Machine-learning estimates, not calculations

Compound; Method; Work per unit area to separate the interface into two free surfaces [J/m2]
C2/m CuNbO3(021) on P-3m1 BaMg2P2(10-11); estimated r2SCAN+rVV10; 1.21
HfC(100) covered by NiSi(001); estimated r2SCAN+rVV10; 3.11
P4/mmm Ba2Nb5O9(001) on P21/c MoO2(010); estimated r2SCAN+rVV10; 2.12
Mo2B(001) covered by Gd2BiO2(001); estimated r2SCAN+rVV10; 3.52